Surrogate-model predictions for known or invented materials (not calculations).

[ML-r²SCAN] Ta3Al2Sn4Rh6Au3 (#191), (10-12) slab: surface energy = 1.49 J/m^2
[ML-r2SCAN+rVV10] SiAs2 (#62), (211) slab: surface energy = 0.45 J/m^2